1. LuNGe in Pnma: ML-r²SCAN bulk elastic modulus 114 GPa
2. Zr4Sc16ZnSi18 in Cm: ML-GGA-PBEsol predicted electronic band gap 0.0 eV
3. InGa3P4 in P-43m, Mg on In's site, in the growth that favours it most: ML-r2SCAN with HSE06 band edges (remark: further charges may be stable) formation energy (EF = Eg/2) 0.3 eV
4. La2Ti5O13 (10-1) surface in C2: ML-r²SCAN surface energy σ 1.0 J/m2
5. amorphous Ta36Al35Ge25Ti4 oxide: an ML model of a learned potential density 4.8 g/cm^3
6. Nd2Se3 in Fddd: ML-r²SCAN optical dielectric constant 6.5
7. Rb2Ag2HfTe4 in P42/mcm: ML-GW (G0W0@r2SCAN) predicted electronic band gap 2.7 eV
8. Cu(110)/ML WSSe (S side down) contact: ML-r2SCAN+rVV10 with HSE06 band edges (remark: this method failed a lab check) Schottky barrier to the conduction band 0.4 eV